interface of Ga₀.₅In₀.₅P with AlP on a (001) InP substrate by ML-HSE06+SOC (remark: this method failed a lab check) => hole barrier from the first layer into the second 0.33 eV